Surrogate-model predictions for known or invented materials (not calculations)

When the (0 1 0) facet of ordered AgTe0.5Se0.5S (space group Cc) (from the bulk band edges) is calculated with ML-DFT-r2SCAN, the ionization potential (IP) is 5.77 eV.
We ran ML-DFT-HSE06 on the (0 1 1) facet of AgYSe2 (space group P212121) (from the bulk band edges) and found that its ionization potential (IP) is 5.89 eV.
We ran ML-DFT-HSE06 on the (2 0 -1) facet of NiS2 (space group C2/c) (from the bulk band edges) and found that its ionization potential (IP) is 6.04 eV.
We ran ML-DFT-r2SCAN on the (1 2 0) facet of Am2Be2GeO7 (space group Pm) (from the bulk band edges) and found that its ionization potential (IP) is 4.61 eV.
When the (001) surface of Li2GeSe3 (space group P212121) (from the bulk band edges) is calculated with ML-DFT-r2SCAN, the ionization potential (IP) is 5.97 eV.
We ran ML-DFT-HSE06 on the (1 3 0) facet of B2S3 (space group P21/c) (from the bulk band edges) and found that its ionization potential (IP) is 7.01 eV.
When the (100) surface of RhSbS (space group Pca21) (from the bulk band edges) is calculated with ML-DFT-r2SCAN, the ionization potential (IP) is 5.40 eV.
When the (2 0 -1) facet of KCrS2O8 (space group C2/m) (from the bulk band edges) is calculated with ML-DFT-HSE06, the ionization potential (IP) is 8.56 eV.
When the (11-20) facet of Ga4ZnAs4S (space group R3m) (from the bulk band edges) is calculated with ML-DFT-HSE06, the ionization potential (IP) is 5.26 eV.
We ran ML-r2SCAN+rVV10 on the (1 0 2) facet of CoBiS2 (space group Pnma) (from the bulk band edges) and found that its ionization potential (IP) is 4.92 eV.
When the (100) surface of GdGeO3Cl (space group C2/m) (from the bulk band edges) is calculated with ML-DFT-HSE06, the ionization potential (IP) is 9.03 eV.
We ran ML-DFT-HSE06 on the (2 1 0) facet of Pa2O3(OH)4·5H2O (space group C2) (from the bulk band edges) and found that its ionization potential (IP) is 7.57 eV.
We ran ML-DFT-HSE06 on the (0001) facet of Ta2MgBa3O9 (space group P-3m1) (from the bulk band edges) and found that its ionization potential (IP) is 4.65 eV.
We ran ML-DFT-r2SCAN on the (0 1 0) facet of FeAcGdSrO6 (space group Pc) (from the bulk band edges) and found that its ionization potential (IP) is 5.11 eV.
When the (1-10) surface of Ca3Nb2S2(PS4)4 (space group P-1) (from the bulk band edges) is calculated with ML-DFT-r2SCAN, the ionization potential (IP) is 6.09 eV.
When the (0 0 1) facet of CsSCN (space group Pnma) (from the bulk band edges) is calculated with ML-DFT-HSE06, the ionization potential (IP) is 6.13 eV.
We ran ML-DFT-HSE06 on the (1 0 0) facet of PdS2 (space group C2/c) (from the bulk band edges) and found that its ionization potential (IP) is 6.14 eV.
When the (0001) facet of CuNd3GeS7 (space group P63) (from the bulk band edges) is calculated with ML-DFT-HSE06 (remark: 4f levels left out), the ionization potential (IP) is 5.95 eV.
We ran ML-DFT-r2SCAN on the (1 1 0) facet of AlLaBaS4 (space group P21/m) (from the bulk band edges) and found that its ionization potential (IP) is 5.81 eV.
We ran ML-r2SCAN+rVV10 on the (1 0 1) facet of BiPS3 (space group Pnma) (from the bulk band edges) and found that its ionization potential (IP) is 5.80 eV.
When the (1 0 0) facet of Cd3Sb4N4H10Se2S8 (space group P-1) (from the bulk band edges) is calculated with ML-DFT-HSE06, the ionization potential (IP) is 5.91 eV.
When the (2 1 0) facet of LiH2AsO3 (space group Pna21) (from the bulk band edges) is calculated with ML-DFT-HSE06, the ionization potential (IP) is 7.85 eV.
We ran ML-DFT-r2SCAN on the (0001) facet of OsCrCo2O6 (space group R-3) (from the bulk band edges) and found that its ionization potential (IP) is 4.46 eV.
We ran ML-DFT-HSE06 on the (10-1) surface of Ba2Mn3(HPO4)2(PO4)2 (space group P21/c) (from the bulk band edges) and found that its ionization potential (IP) is 6.31 eV.
When the (2 1 1) facet of Pt2PdGa3Na3O12 (space group Imma) (from the bulk band edges) is calculated with ML-DFT-r2SCAN, the ionization potential (IP) is 5.74 eV.
We ran ML-r2SCAN+rVV10 on the (2 1 0) facet of ZnSr2S3 (space group Pnma) (from the bulk band edges) and found that its ionization potential (IP) is 4.84 eV.
We ran ML-r2SCAN+U on the (0 0 1) facet of Ca2UO5La (space group Cmcm) (from the bulk band edges) and found that its ionization potential (IP) is 2.67 eV.
When the (001) surface of Ag2HgSe2 (space group C2/m) (from the bulk band edges) is calculated with ML-DFT-r2SCAN, the ionization potential (IP) is 5.46 eV.
When the (10-11) facet of ordered BaAgSb0.5P0.5 (space group P-6m2) (from the bulk band edges) is calculated with ML-r2SCAN+rVV10, the ionization potential (IP) is 2.44 eV.
When the (1 1 2) facet of MoAl2BO6 (space group Pnma) (from the bulk band edges) is calculated with ML-DFT-HSE06, the ionization potential (IP) is 6.71 eV.
We ran ML-DFT-HSE06 on the (100) surface of C4H12N4O6 (space group C2/c) (from the bulk band edges) and found that its ionization potential (IP) is 6.72 eV.
When the (10-13) surface of SnSe2 (space group P-3m1) (from the bulk band edges) is calculated with ML-r2SCAN+rVV10, the ionization potential (IP) is 6.25 eV.